Crystal & Symmetry & Theory & Remark & Result \\
\hline
monolayer α-In2Se3 (octahedral In down) on VS2 & - & ML-r2SCAN+rVV10 with HSE06 band edges & this method failed a lab check & electron barrier 0.2 eV \\
monoclinic gold iron rhodium oxide Au$_2$FeRhO$_6$(010) surface & P2$_1$/c & ML-r²SCAN & - & surface energy 1.2 J/m2 \\